Q: What does ML-HSE06 give for Al2MnTeO8 [Cmmm]?
A: The predicted band-gap energy is 2.9 eV.

Q: What does ML-HSE06 give for Ta2La5O12 [C2/c]?
A: The electronic contribution to the dielectric constant is 4.4.

Q: What does ML-r2SCAN give for the (103) surface of Ag3Te2 [P4mm]?
A: The surface energy is 0.2 J m⁻².

Q: What does ML-r2SCAN give for HgAg3Pt4(0001) [R-3m]?
A: The ΔE_ads(OH) at the r²SCAN level is 0.7 eV.